ML estimates for possibly hypothetical materials

ML-r²SCAN predicts that Hf$_3$Nd$_6$Sb$_2$O$_6$ in Cmcm (remark: 4f levels left out) has a predicted band gap of 0.0 eV. ML-r²SCAN gives Lu$_2$LaN$_3$ in P$\bar{3}$m1 a static relative permittivity of 90. ML-r²SCAN predicts that a (1 0 0)-oriented surface of Ga$_2$Ca$_3$Sr$_2$Ba$_4$Ge$_4$ in Amm2 has a workfunction of 2.3 eV. ML-r2SCAN+rVV10 gives Cu(111) on top of CuCl(100) (remark: this method failed a lab check) an ideal work of separation (W$_{sep}$) of 1.2 J m⁻².